Within ML-r2SCAN with HSE06 band edges, Si(111) with a ZrB12 overlayer (remark: this method failed a lab check) is found to have an n-type barrier height of 0.41 eV.
InGaAs2(110) with an YPd3 overlayer was studied in ML-r2SCAN with HSE06 band edges (remark: this method failed a lab check), where its n-type barrier height equals -0.04 eV.
Within ML-r2SCAN with HSE06 band edges, IrSn2 on SiGe(110) (remark: this method failed a lab check) is found to have an n-type barrier height of 0.81 eV.
3C-SiC(110) with a ZrVSi overlayer was studied in ML-r2SCAN with HSE06 band edges (remark: this method failed a lab check), where its n-type barrier height equals 0.52 eV.